Properties predicted by machine learning for real and hypothetical materials

[ML-DFT-r2SCAN] Rb3KRu2O8 [#164]: electron mass m* in the basal (ab) plane = 9.3 m_0
[ML-r2SCAN+rVV10 shifted to the HSE06 gap] Ba4Sr4Bi3SbTe2 [#2]: n(589 nm) = 3.77
[ML-DFT-r2SCAN] Th2Te3Pd5S5 [#166]: unscreened Drude plasma frequency ħω_p = 2.12 eV
[ML-DFT-r2SCAN] ZrTaMg2Ni4Zn4 [#82]: highest magnetic moment on any atom = 0.267 Bohr magnetons
[ML-DFT-r2SCAN] Ni2C3O8 [#15], at T = 300 K: κ_lat (grain size 100 nm) = 5.1 W m-1 K-1
[ML-DFT-r2SCAN] Sn2PtTe2 [P1]: cohesion energy = 3.73 eV per atom
[ML-DFT-r2SCAN] ScP [#225]: phonon contribution to the Helmholtz free energy (T = 200 K) = 33.6 meV per atom
[ML-r2SCAN+rVV10] C7H7NO3S [P-1]: universal elastic anisotropy (AU) = 5.5